Estimates, from a fitted model

# ML-estimated enthalpy of formation [eV per atom]; ML-estimated highest Γ-point phonon frequency [cm⁻¹]; ML-estimated Debye temperature Θ_D [kelvin]; ML-estimated modulus of rigidity [GPa]; ML-estimated T_m [K]
GeTa | -0.33, 289, 323, 85, 1900
CdHCClO7 | -0.74, 2766, 265, 12.0, 560
SrSiF6 (strontium hexafluorosilicate) (R-3m) | -3.82, 737, 377, 29.0, 920
NaSb2 | -0.26, 186, 175, 10.7, 730
SeB2 | -0.23, 1111, 544, 77, 1700
Ru12As5 | -0.16, 305, 336, 80, 1600
Ba4TiCl2N4 | -1.66, 897, 225, 22.1, 1400
Sr2SmCu3O7 | -2.14, 587, 423, 67, 1600
RbSmTl2S3 | -1.32, 265, 170, 16.6, 1200
CsAg2Cl3 | -1.19, 225, 121, 5.6, 600
As2.41Sb1.59 | -0.04, 208, 243, 28.2, 890
V5.64Ni7.36 | -0.16, 304, 414, 71, 1500
Mg8Se9 (R-3m) | -1.51, 223, 367, 41.6, 1800
YbCd5Ni2Au3 | -0.30, 221, 201, 32.2, 1000
Cr0.1605Fe0.9095Te | -0.17, 273, 190, 18.9, 1100
MgS2 | -1.17, 482, 452, 38.6, 1300